Machine-learning estimates, not calculations

crystal & theory & remark & work of separation [J/m²] \\
\hline
P4/mmm CuAu(101)/Pmn2$_{1}$ Cu$_{2}$ZnSiS$_{4}$(010) stack & ML-estimated r²SCAN+rVV10 & this method failed a lab check: work of separation & 0.9 \\